Formula & Theory & Remark & Result \\
\hline
magnesium silicon nitride (100)/yttrium nitride (100), lattice match 2 & ML-r2SCAN+rVV10 with HSE06 band edges & - & conduction band offset of MgSiN$_2$ with respect to YN 3.37 eV \\
lanthanum niobate (22$\bar{1}$)/AlInAs$_2$(001) [zincblende (100)] & ML-r2SCAN+rVV10 with HSE06 band edges & - & conduction band offset of LaNbO$_4$ with respect to AlInAs$_2$ 0.38 eV \\
magnesium telluride (11$\bar{2}$0)/aluminum antimonide (111)A, lattice match 2 & ML-r2SCAN+rVV10 with HSE06 band edges & - & conduction band offset of MgTe with respect to AlSb 0.33 eV \\
Fm-3m NaBr(110) on Fm-3m TbN(100) & ML-r2SCAN+rVV10 with HSE06 band edges & 4f levels left out & conduction band offset of NaBr with respect to TbN 1.52 eV \\